Estimated by a model fitted to DFT

{"formula": "monoclinic HfO2", "case": "Na_Hf-Se_O pair", "xc": "estimated HSE06", "pair binding energy for a Fermi level at the conduction band's bottom [eV]": 0.73}